crystal; symmetry; method; remark; predicted energy band gap [eV]
rhombohedral Ta2SiBRh4; R-3m; ML-r2SCAN meta-GGA; -; 0.00
triclinic ThTi2Mo3S5N2; P1; ML-GGA-PBEsol; -; 0.00
monoclinic Th3PaP4; C2/c; ML-r2SCAN+rVV10; -; 0.00
tetragonal LaY2Hg; P4/mmm; ML-r2SCAN meta-GGA; -; 0.00
monoclinic Hg2BeTe3; Cc; ML-r2SCAN meta-GGA; -; 0.74
Li2Cr14Au3Se10S12; Pmmm; ML-r2SCAN meta-GGA; -; 0.00
orthorhombic BiAgZrPd4; Imma; ML-r2SCAN meta-GGA; -; 0.00
orthorhombic Ba5Ru; Pmma; ML-r2SCAN meta-GGA; -; 0.00
tetragonal Rb2PtBr2Cl4; I4/mmm; ML-r2SCAN+rVV10; -; 1.53
hexagonal Ba3DyRuIrO9; P63mc; ML-r2SCAN meta-GGA; 4f levels left out; 0.18
monoclinic Ca2La2SiNi6Sn; Cm; ML-r2SCAN meta-GGA; -; 0.00
trigonal CdCaZnF6; P-31c; ML-r2SCAN meta-GGA; -; 4.88
orthorhombic PdP2 (palladium diphosphide); Cmce; ML-GGA-PBEsol; -; 0.00
tetragonal Sc16Mg11I; P-4; ML-r2SCAN meta-GGA; -; 0.00
MgCdZn2Te4; P-1; ML-r2SCAN meta-GGA; -; 1.90
orthorhombic GdRuB2; Pnma; ML-r2SCAN meta-GGA; -; 0.00
tetragonal Ti5VRh4; P4/mmm; ML-r2SCAN meta-GGA; -; 0.00
MgHgSi2N4; I-4; ML-r2SCANh; -; 2.87
tetragonal Zr3CoSnPtSi3; P-4m2; ML-r2SCAN meta-GGA; -; 0.00
triclinic C6F9N5O4; P-1; ML-r2SCAN+rVV10; -; 3.40
cubic KScO2; Fd-3m; ML-r2SCAN+U; -; 4.20
tetragonal Ag2CuSbS4; I-4; ML-r2SCAN+rVV10; -; 0.18
RbSc2Pt3W3Se12; Cm; ML-r2SCAN+rVV10; -; 0.00
triclinic Li2GdSiO3N; P-1; ML-r2SCAN meta-GGA; -; 3.68
orthorhombic Ag3Zn4; Immm; ML-r2SCAN meta-GGA; -; 0.00
cubic NbAuIn2; Pm-3; ML-r2SCAN meta-GGA; -; 0.00
tetragonal LiMg3VSi3P8; P-4; ML-r2SCAN+rVV10; -; 0.71
monoclinic Cu8CoGa15O32; C2/m; ML-r2SCAN+U; -; 1.52
monoclinic Ba6Ir; P21; ML-r2SCAN meta-GGA; -; 0.00
orthorhombic AcTi2Fe12Si14; Cmcm; ML-r2SCAN meta-GGA; -; 0.00
trigonal K2Fe4O7; P-31m; ML-r2SCAN+rVV10; -; 1.45
monoclinic CsAg2InS3; P21/c; ML-r2SCAN+rVV10; -; 1.39